## Rb4Nb2S11 [Pca21]
ML-r²SCAN+rVV10 results
effective mass (holes): 9 m_e

## C16H12Cl2OS [P-1]
ML-r²SCAN+rVV10 results
effective mass (holes): 8 m_e

## Ba3Sb2O6 [C2/m]
ML-DFT-r2SCAN results
effective mass (holes): 0.7 m_e

## Na3CeBr6 [Fmm2]
ML-r²SCAN+U+rVV10 results
effective mass (holes): 33 m_e